Rough figures, taken from calculations and perturbed at random

Task: estimate the approximate r2SCAN result for migration of the Ta interstitial in Y2O3 (Ia-3, no. 206) (bixbyite, q = +2, unpaired electrons: 3) (remark: If the spin changes on the way, to 1 unpaired electrons, the barrier in r2SCAN could be as low as 2.12 eV; If the spin changes on the way, to 1 unpaired electrons, the barrier in HSE06 could be as low as 2.26 eV).
Answer: three-dimensional migration energy 2.11 eV

Q: What does approximate HSE06 give for migration of the Ni interstitial in Al2O3 (C2/m, no. 12) (θ-phase, q = 0)?
A: The migration energy barrier along the [0 1 0] direction is 0.26 eV.